Estimated by a model fitted to DFT

Calculations on F on O's site next to Sr on Ga's site in β-Ga2O3 [C2/m] with estimated DFT-HSE06 yield a binding energy of the complex ((F_O-Sr_Ga)^{+} formed from F_O^{+} + Sr_Ga^{0}, > 0 is attractive) of 0.63 eV.
With surrogate DFT-HSE06, we obtain for germanium incorporated on the zirconium sublattice complexed with a zirconium vacancy in ordered Hf0.5Zr0.5O2 [Pc, no. 7] (long-range-ordered alloy) (remark: shallow levels aren't counted) a (2-/4-) transition level above the valence band of 1.94 eV.
Calculations on substitutional indium complexed with interstitial oxygen in cubic diamond (carbon) with surrogate DFT-HSE06 yield a binding energy of the complex (neutral defects, > 0 is attractive) of 1.83 eV.
With estimated DFT-HSE06, we obtain for boron incorporated on the hafnium sublattice complexed with silicon incorporated on the hafnium sublattice in baddeleyite-type hafnium oxide (remark: shallow levels aren't counted) a (3-/4-) transition level above the valence band of 5.56 eV.
Calculations on lithium incorporated on the zinc sublattice complexed with interstitial oxygen in zinc oxide (ZnO) with ML-DFT-HSE06 yield a binding energy of the complex ((Li_Zn-O_i)^{-} formed from Li_Zn^{-} + O_i^{0}, > 0 is attractive) of 0.38 eV.
With ML-DFT-HSE06, we obtain for silver incorporated on the gallium sublattice complexed with interstitial sodium in gallium arsenide (GaAs) a binding energy of the complex ((Ag_Ga-Na_i)^{-} formed from Ag_Ga^{2-} + Na_i^{+}, > 0 is attractive) of 0.83 eV.
Calculations on oxygen incorporated on the phosphorus sublattice complexed with interstitial sodium in indium phosphide (InP) with surrogate DFT-HSE06 yield a binding energy of the complex ((O_P-Na_i)^{2+} formed from O_P^{+} + Na_i^{+}, > 0 is attractive) of -0.16 eV.
Calculations on gallium incorporated on the silicon sublattice complexed with germanium incorporated on the carbon sublattice in 4H-silicon carbide with ML-estimated DFT-HSE06 yield a binding energy of the complex ((Ga_Si-Ge_C)^{-} formed from Ga_Si^{-} + Ge_C^{0}, > 0 is attractive) of -0.2 eV.
Calculations on diffusion of nickel-site oxygen via nickel vacancies in nickel disilicide (NiSi2) [Fm-3m, no. 225] (fluorite-type) with ML-estimated DFT-r2SCAN yield a migration barrier of 3.02 eV.
With ML-estimated DFT-HSE06, we obtain for sodium incorporated on the strontium sublattice complexed with tin incorporated on the strontium sublattice in antiferrodistortive strontium titanate a binding energy of the complex ((Na_Sr-Sn_Sr)^{+} formed from Na_Sr^{-} + Sn_Sr^{2+}, > 0 is attractive) of 0.04 eV.
Calculations on chlorine incorporated on the nitrogen sublattice complexed with gallium incorporated on the aluminum sublattice in aluminum nitride (AlN) with ML-estimated DFT-HSE06 yield a binding energy of the complex ((Cl_N-Ga_Al)^{0} formed from Cl_N^{0} + Ga_Al^{0}, > 0 is attractive) of 0.67 eV.
Calculations on hafnium incorporated on the tin sublattice complexed with interstitial nitrogen in rutile tin dioxide [P42/mnm, no. 136] with ML-estimated DFT-HSE06 yield a binding energy of the complex ((Hf_Sn-N_i)^{3+} formed from Hf_Sn^{0} + N_i^{3+}, > 0 is attractive) of 0.61 eV.
With estimated DFT-r2SCAN, we obtain for Te migration by the vacancy mechanism in SiO2 [P3221] (α-quartz, on O's site, paired with a vacancy of O, charge 0) a migration barrier of 4.73 eV.
With ML-estimated DFT-HSE06, we obtain for Ge on Ga's site next to interstitial Be in wurtzite GaN [P63mc] (remark: shallow levels aren't counted) a (3+/+) transition level above the valence band of 2.68 eV.
With ML-DFT-HSE06, we obtain for substitutional tellurium complexed with interstitial cobalt in silicon (Si) (remark: shallow levels aren't counted) a (+/0) donor level above the valence band of 1.1 eV.
With estimated DFT-HSE06, we obtain for cadmium incorporated on the cerium sublattice complexed with zinc incorporated on the cerium sublattice in ceria (CeO2) (remark: shallow levels aren't counted) an acceptor ionization energy (0/-) of 1.01 eV.
Calculations on an oxygen vacancy complexed with interstitial vanadium in alpha-alumina with ML-DFT-HSE06 (remark: shallow levels aren't counted) yield a (-/2-) double acceptor level above the valence band of 7.65 eV.
With surrogate DFT-r2SCAN, we obtain for Ga migration by the interstitial mechanism in Y3Al5O12 [Ia-3d] (garnet, charge +1) a migration barrier of 0.61 eV.
Calculations on In on B's site next to S on N's site in BN [F-43m] with surrogate DFT-HSE06 yield a binding energy of the complex (Fermi level at the valence band maximum, > 0 is attractive) of -0.76 eV.
With surrogate DFT-HSE06, we obtain for selenium incorporated on the germanium sublattice complexed with interstitial potassium in zincblende Si0.5Ge0.5 [F-43m, no. 216] (long-range-ordered alloy) a binding energy of the complex (Fermi level at the valence band maximum, > 0 is attractive) of -0.57 eV.
With estimated DFT-HSE06, we obtain for tungsten incorporated on the boron sublattice complexed with interstitial lithium in cubic boron arsenide [F-43m, no. 216] (remark: shallow levels aren't counted) a donor ionization energy (+/0) of 0.26 eV.
Calculations on carbon incorporated on the oxygen sublattice complexed with tin incorporated on the silicon sublattice in sinoite (disilicon dinitride oxide) with estimated DFT-HSE06 yield a binding energy of the complex ((C_O-Sn_Si)^{-} formed from C_O^{-} + Sn_Si^{0}, > 0 is attractive) of 0.49 eV.
Calculations on antisite molybdenum on the sulfur sublattice complexed with titanium incorporated on the molybdenum sublattice in 2H-molybdenum disulfide with surrogate DFT-HSE06 (remark: shallow levels aren't counted) yield an acceptor ionization energy (0/-) of 0.68 eV.
Calculations on Sn migration by the interstitial mechanism in LiTaO3 [R3c] (rhombohedral, charge +4) with surrogate DFT-r2SCAN yield a migration barrier of 3.21 eV.
With estimated DFT-r2SCAN, we obtain for diffusion of zinc-site antimony via zinc vacancies in zinc telluride (ZnTe) (1+ charge state) a migration barrier of 1.78 eV.
Calculations on Re migration by the interstitial mechanism in InGaZnO4 [P2/m] (ordered crystalline, charge +4) with ML-predicted DFT-HSE06 yield a migration barrier of 1.43 eV.
Calculations on C migration by the interstitial mechanism in In2O3 [Ia-3] (bixbyite, charge +4) with estimated DFT-r2SCAN yield a migration barrier of 1.76 eV.
Calculations on tungsten hopping between interstitial positions in zinc sulfide (ZnS) [F-43m, no. 216] (zinc-blende, 4+ charge state) with ML-estimated DFT-HSE06 yield a migration barrier of 1.63 eV.
With ML-predicted DFT-HSE06, we obtain for a vacancy of O next to a vacancy of O in monoclinic ZrO2 [P21/c] (remark: shallow levels aren't counted) a (4+/3+) transition level above the valence band of 3.44 eV.
With ML-predicted DFT-r2SCAN, we obtain for C migration by the interstitial mechanism in YOF [R-3m] (rhombohedral, charge 0) a migration barrier of 1.52 eV.
With estimated DFT-HSE06, we obtain for Hf on Si's site next to Sc on Si's site in beta-Si3N4 [P63/m] a binding energy of the complex ((Hf_Si-Sc_Si)^{-} formed from Hf_Si^{0} + Sc_Si^{-}, > 0 is attractive) of -0.02 eV.
Calculations on F on As's site next to a vacancy of As in zinc-blende AlAs [F-43m] with ML-predicted DFT-HSE06 yield a binding energy of the complex ((F_As-V_As)^{0} formed from F_As^{0} + V_As^{0}, > 0 is attractive) of 1.1 eV.